Learned estimates of DFT results (not simulated directly).

When Fr6SnI4Cl4 in R-3 is calculated with ML-r2SCAN+rVV10, the effective mass of conduction electrons within the a–b plane is 1.58 m_e.